Predictions of a model fitted to DFT for materials that may not exist (not simulated directly)

compound & space group & functional & result \\
\hline
Ta$_4$Se$_9$Br$_8$ & #107 & ML-r2SCAN+rVV10 & m$_n$* parallel to the (001) plane 2.9 mₑ \\
YVTe & #129 & ML-r2SCAN+rVV10 & stiffness coefficient c$_{12}$ 57 GPa \\
P6/mmm YSi$_2$ (10-10)/P-42$_1$c Pd$_4$S (001) junction & - & ML-r2SCAN+rVV10 & contact potential difference (CPD) -0.16 eV \\
IrAl$_6$ & #123 & ML-r²SCAN & density 5.12 g/cc \\